Estimated by a model fitted to DFT

## PdTe(10-11) (P63/mmc)/Cs2Se3(110) (Cmc21)
ML-estimated r²SCAN+rVV10 results
remark: this method failed a lab check: work of separation
work of interfacial separation: 0.6 J m-2